Estimates for ideal, clean interfaces

Q: What does estimated r2SCAN+rVV10 give for D022 NbGa3 (001) on top of L10 MnPt (001)?
A: The work of separation is 3.5 J/m².

Q: What does estimated r2SCAN+rVV10 give for fcc Ag (111) on top of orthorhombic RbO (001) (remark: this method failed a lab check: work of separation)?
A: The work of separation is 0.4 J/m².

Q: What does estimated r2SCAN+rVV10 give for hexagonal Zr (0001) on top of trigonal GaPO4 (0001) (remark: this method failed a lab check: work of separation)?
A: The work of separation is 3.1 J/m².

Task: estimate the estimated r2SCAN+rVV10 result for orthorhombic ZrPtGe (101) on top of α-Ti3SiC2 (0001).
Answer: work of separation 4.3 J/m²

Q: What does estimated r2SCAN+rVV10 give for oP10-CrB4 (101) on top of tetragonal Zr3Si (100)?
A: The work of separation is 4 J/m².

Task: estimate the estimated r2SCAN+rVV10 result for fluorite-type PtIn2 (111) on top of hexagonal Ti2InN (0001).
Answer: work of separation 3 J/m²

Task: estimate the estimated r2SCAN+rVV10 result for rhombohedral PdCoO2 (0001) on top of tetragonal Pd4Se (100).
Answer: work of separation 3.7 J/m²

Q: What does estimated r2SCAN+rVV10 give for AlB2-type YSi2 (10-11) on top of orthorhombic Pd3S (001)?
A: The work of separation is 2.7 J/m².